Approximate values: calculated results with some random noise added.

Method: approximate PBE0; property: transition level above valence band (0/-1); structure: the Cl_O-Fᵢ associate in monoclinic ZrO₂ (P2₁/c); value: about 6.0 eV.
The entry for As on Ge's site next to As on Ge's site in rutile GeO2 (P42/mnm) records the approximate DFT-HSE06 metastable transition level above valence band (+1/0) as 2.80 eV.
The approximate r2SCAN+rVV10 result for the work of separation of the hexagonal ruthenium(101̄1)/tetragonal zirconium silicate (110) interface (remark: this method failed a lab check: work of separation) is 0.8 J/m².
The approximate DFT-HSE06 value of the migration barrier (along [0 0 1]) for He migration by the interstitial mechanism in Si3N4 (P63/m, β-phase, charge 0) is 0.01 eV.
The approximate DFT-r2SCAN value of the free energy of segregation to grain boundaries for Al-doped Ni at 650 K is -0.01 eV.
We consider Nb on Zr's site next to Y on Zr's site in monoclinic ZrO2 (P21/c), for which the approximate DFT-HSE06 binding energy (positive if they attract) (between neutral defects) is 3.56 eV.
According to approximate PBE0, the transition level above valence band (+3/+1) for the Ca_Ga-N_O associate in β-Ga₂O₃ (C2/m) (remark: Ca_Ga–N_O(+1) has rearranged away from the named sites; the host may rearrange around Ca_Ga–N_O(+1)) equals about 1.2 eV.
Modelling interstitial Au diffusion in AlN (P6₃mc, wurtzite, singly positive) with approximate DFT-r2SCAN, one finds that the upper bound on the migration barrier (in all three dimensions) is about 1.27 eV.
If you need the electron barrier from the lower sheet into the upper for monolayer yttrium oxyiodide stacked on monolayer molybdenum disulfide, approximate r2SCAN+rVV10 with HSE06 band edges gives about 1.7 eV.
The valence offset (film less substrate) for a rhombohedral Ba₃As₂O₈(0001)/trigonal CaMg₂As₂(0001) heterostructure, according to approximate r2SCAN+rVV10 with HSE06 band edges, is -4.0 eV.
Result for diffusion of Rh-site Mo via Rh vacancies in Rh (Fm3̄m, fcc), approximate DFT-r2SCAN level, solute-vacancy binding energy (positive if they attract): -0.09 eV.
